Predictions of a model fitted to DFT (not calculations)

compound & symmetry & system & method & remark & result \\
\hline
amorphous SiO$_{2}$-BaO-Ta$_{2}$O$_{5}$ (26.3 mol% BaO and 5.3 mol% Ta$_{2}$O$_{5}$, balance SiO$_{2}$) & - & - & ML-DFT-HSE06 & a learned potential made the glass & predicted gap with tail states 5.32 eV \\
monoclinic Si$_{2}$GeB$_{4}$CS$_{4}$ & Cc, monoclinic & S-on-B antisite defect & ML-DFT-HSE06 & further charges may be stable & transition level above valence band (+1/0) 0.76 eV \\